Estimated by a model fitted to DFT

{"compound": "wurtzite GaN", "system": "F_N-Sn_Ga complex", "method": "ML-HSE06", "fixed-charge binding energy (q = +1) [eV]": 1.11}
{"compound": "monoclinic HfO2", "system": "first-neighbour pair formed by interstitial Cr and an extra Li atom between lattice sites", "method": "estimated HSE06", "complex binding energy, Cr_i(0) + Li_i(+1) → Cr_i–Li_i(+1) [eV]": 0.25}
{"compound": "crystalline InGaZnO4, with Ga and Zn ordered in rows", "system": "Fe atom occupying a Zn site next to a vacancy on the Zn site", "method": "surrogate HSE06", "binding energy (positive if they attract) (Fe_Zn(0) + v_Zn(-2) → Fe_Zn–v_Zn(-2)) [eV]": 0.15}
{"compound": "rhombohedral LaAlO3", "system": "Zr interstitial in the +2 charge state", "method": "surrogate HSE06", "diffusion barrier [eV]": 1.83}
{"compound": "zircon, ZrSiO4", "system": "one F atom in place of a host O atom next to one Cd atom in place of a host Si atom", "method": "ML-estimated HSE06", "remark": "shallow levels aren't counted", "transition level below conduction band (-1/-3) [eV]": 0.24}
{"compound": "zinc-blende GaP", "system": "1NN complex of one F atom in place of a host P atom with a single Al atom replacing Ga", "method": "ML-estimated HSE06", "remark": "shallow levels aren't counted", "transition level above valence band (+2/+1) [eV]": 0.92}
{"compound": "fcc Pt", "system": "vacancy-mediated Ag_Pt (V_Pt partner)", "method": "ML-r2SCAN", "kinetic barrier to long-range diffusion [eV]": 1.48}
{"compound": "β-Ga2O3", "system": "Mo_Ga-Si_O pair", "method": "ML-predicted HSE06", "remark": "shallow levels aren't counted", "energy of the +5/+3 transition below the conduction band bottom [eV]": 2.56}
{"compound": "SiC", "system": "-1 state of diffusing In interstitials, 4H", "method": "ML-estimated r2SCAN", "kinetic barrier to long-range diffusion [eV]": 1.93}
{"compound": "wurtzite AlN", "system": "Li interstitial as a nearest neighbour of Zn on the Al sublattice", "method": "ML-HSE06", "binding energy, neutral complex from neutral partners [eV]": 5.6}
{"compound": "tetragonal SrTiO3", "system": "nearest-neighbor pair of an extra, interstitial copper atom and interstitial copper", "method": "surrogate HSE06", "remark": "shallow levels aren't counted", "location of ε(+4/+3) above the valence band edge [eV]": 1.51}
{"compound": "β-Si3N4", "system": "substitutional Ca on the Si site and an extra Na atom between lattice sites on neighbouring sites", "method": "ML-predicted HSE06", "remark": "shallow levels aren't counted", "ε(0/-1) above the valence band maximum [eV]": 1.28}
{"compound": "α-quartz SiO2", "system": "vacancy of O next to interstitial Cu", "method": "ML-predicted HSE06", "remark": "shallow levels aren't counted", "+1/0 level, VBM-referenced [eV]": 5.53}
{"compound": "hexagonal La2O3", "system": "one Ga atom in place of a host La atom in the first coordination shell of C at a site normally held by O", "method": "ML-predicted HSE06", "remark": "shallow levels aren't counted", "(-1/-2) level measured from the valence band maximum [eV]": 3.58}
{"compound": "Hf0.5Zr0.5O2 in hafnia's polar orthorhombic form, with Hf and Zr in alternate (001) planes", "system": "interstitial Co beside Ta on the Zr site", "method": "ML-predicted HSE06", "neutral binding energy [eV]": 0.43}
{"compound": "zinc-blende ZnTe", "system": "Sn_Zn-Cr_i complex", "method": "ML-HSE06", "energy gain upon Sn_Zn(0) + Cr_i(0) → Sn_Zn–Cr_i(0) [eV]": 0.34}